compound; theory; remark; CBO (In0.75Al0.25P relative to In0.1875Al0.8125As) [eV]
junction between InAlAs (In content 18.75%) and InAlP (In content 75%) on a (001) GaAs substrate; ML-HSE06 with spin–orbit coupling; this method failed a lab check; 0.01